# Output of a DFT surrogate for possibly hypothetical materials (not simulated directly)

With ML-r2SCAN meta-GGA, we obtain for RhPt3Pd2Cu3 in R-3 a formation energy of -0.07 eV per atom.

With ML-r2SCAN meta-GGA, we obtain for the Si (111)–Ta2B interface, with segregated La an interface energy of 0.90 J/m².